Surrogate-model predictions

compound, functional, remark, result
PrPt₂(110) on top of K₂PtCl₆(110), ML-predicted r2SCAN+rVV10, this method failed a lab check: work of separation, separation work 1.69 J/m^2
I4/mmm In(110) on Pm-3m PdCu3(110), ML-predicted r2SCAN+rVV10, -, separation work 2.7 J/m^2
SrPd₂(100) on top of AlInN₂(100) [wurtzite (11-20)], ML-predicted r2SCAN+rVV10, this method failed a lab check: work of separation, separation work 2.16 J/m^2
NaBr(100) on top of As₂O₅(100), ML-predicted r2SCAN+rVV10, -, separation work 0.63 J/m^2
In(101) on top of CrGeTe₃(0001), ML-predicted r2SCAN+rVV10, this method failed a lab check: work of separation, separation work 0.39 J/m^2
Cr₃C₂(001) on top of Ca₂Ga₂O₅(010), ML-predicted r2SCAN+rVV10, this method failed a lab check: work of separation, separation work 2.78 J/m^2
IrO₂(100) on top of AuSn(101̄0), ML-predicted r2SCAN+rVV10, -, separation work 1.88 J/m^2
P-3m1 TiSe2(0001) on I4/mmm XeF2(101), ML-predicted r2SCAN+rVV10, this method failed a lab check: work of separation, separation work 0.16 J/m^2
R-3m RbHoSe2(11-20) on R-3m RbNdO2(0001), ML-predicted r2SCAN+rVV10, -, separation work 0.44 J/m^2
V₃Sb(100) on top of Pt(100), ML-predicted r2SCAN+rVV10, -, separation work 5.29 J/m^2
IrO₂(110) on top of SrMg₂N₂(0001), ML-predicted r2SCAN+rVV10, this method failed a lab check: work of separation, separation work 2.1 J/m^2
MoP₂(010) on top of Na₂Se(111), ML-predicted r2SCAN+rVV10, this method failed a lab check: work of separation, separation work 0.31 J/m^2
FeNi₃(110) on top of hexagonal MoTe₂(0001), ML-predicted r2SCAN+rVV10, this method failed a lab check: work of separation, separation work 1.35 J/m^2
P63/mmc Zr2InN(0001) on R-3m KYS2(10-14), ML-predicted r2SCAN+rVV10, this method failed a lab check: work of separation, separation work 1.24 J/m^2
CuPd(110) coating on rutile-type GeO₂(101), ML-predicted r2SCAN+rVV10, this method failed a lab check: a work of adhesion's change between two substrates, ideal work of separation (W_sep) 1.65 J/m^2
LaFeO₃(100) on top of Li₂S(110), ML-predicted r2SCAN+rVV10, -, separation work 1.48 J/m^2